crystal	symmetry	method	result
MnTlAsI$_{6}$	P312, trigonal	ML-r²SCAN+U+rVV10	hole mass 1.2 m_e
Ag$_{3}$In$_{6}$TlNa$_{2}$F$_{24}$	P$\bar{1}$, triclinic	ML-r2SCAN	hole mass 26 m_e
H$_{17}$C$_{12}$N$_{5}$O$_{6}$	P$\bar{1}$, triclinic	ML-r²SCAN+rVV10	hole mass 11 m_e
ZnSr$_{2}$TeO$_{6}$	C2/m, monoclinic	ML-r²SCAN+rVV10	hole mass 1.5 m_e
ordered In$_{0.25}$Ga$_{0.75}$Sb	C2, monoclinic	ML-r²SCAN+rVV10	hole mass 0.28 m_e
ZrCd$_{2}$F$_{8}$	I$\bar{4}$2m, tetragonal	ML-r2SCAN	hole mass 5 m_e
Ba8BeSn7O16	C2	ML-r2SCAN	hole mass 1.1 m_e
Fe$_{11}$O$_{16}$	I2$_{1}$3, cubic	ML-r²SCAN+U	hole mass 7 m_e
MnLiP$_{3}$O$_{9}$	P2$_{1}$2$_{1}$2$_{1}$, orthorhombic	ML-r2SCAN	hole mass 34 m_e
Ge$_{14}$H$_{11}$BrTiNO	P$\bar{1}$, triclinic	ML-r²SCAN+rVV10	hole mass 3 m_e
HfCaSrO$_{4}$	Pnma, orthorhombic	an ML model of a calculation of effective masses (r²SCAN on HSE06's structure, without spin-orbit coupling)	mean hole mass 2.5 mₑ
Ca$_{2}$AsI	R$\bar{3}$m, rhombohedral	ML-HSE06 with spin-orbit coupling where it matters, averaged at 300 K, over all directions	mean hole mass in HSE06 1.3 mₑ
C$_{12}$H$_{18}$CdN$_{2}$O$_{6}$	C2/c, monoclinic	ML-r²SCAN+rVV10	hole mass 7 m_e
K3Cr7Se9S3	Cmc21	ML-r²SCAN+rVV10	hole mass 2.6 m_e
Cu$_{2}$ZnGdRbI$_{8}$	P2/m, monoclinic	ML-r²SCAN+rVV10	hole mass 2.7 m_e
AlZn2Cd8GaSe13	Fmmm	ML-r2SCAN	hole mass 0.8 m_e
Pb$_{2}$SrSe$_{3}$	Pmc2$_{1}$, orthorhombic	ML-r²SCAN+rVV10	hole mass 0.5 m_e
C$_{16}$H$_{16}$BLiO$_{20}$	I$\bar{4}$, tetragonal	ML-r²SCAN+rVV10	hole mass 15 m_e
ordered Cs$_{0.5}$Na$_{0.5}$InTe$_{2}$	P4/mcc, tetragonal	ML-r²SCAN+rVV10	hole mass 0.9 m_e
Mg$_{3}$P$_{2}$	P4$_{2}$/nmc, tetragonal	ML-HSE06 with spin-orbit coupling where it matters, averaged at 300 K	mean hole mass in HSE06 1.2 mₑ
AuScGeO$_{6}$	P312, trigonal	ML-r²SCAN+U	hole mass 3.0 m_e
URb$_{2}$SCl$_{5}$	I4mm, tetragonal	ML-r²SCAN+U	hole mass 5 m_e
PbIn$_{2}$PaNpBr$_{11}$	P$\bar{1}$, triclinic	ML-r²SCAN+rVV10	hole mass 11 m_e
BiMgTi(PO4)3	R3c	ML-r2SCAN	hole mass 2.7 m_e